Neural-network predictions for possibly hypothetical materials (not simulated directly):

We ran ML-r²SCAN on the (001) surface of Cr2La4O [No. 139] and found that its E_ad of H using r²SCAN is -0.75 eV.